Estimates for ideal, clean interfaces

Crystal & Method & Work of separation [J/m²] \\
\hline
Pnnm Zr2Se(100) on I4/mmm VNi3(101) & ML-predicted r²SCAN+rVV10 & 3.29 \\
Pt(111) on ScGe₂(021) & ML-predicted r²SCAN+rVV10 & 3.78 \\
GaAs(100) on AlP(110) & ML-predicted r²SCAN+rVV10 & 1.56 \\
P63/mmc Lu(10-11) on P6/mmm LaCu2(10-11) & ML-predicted r²SCAN+rVV10 & 2.35 \\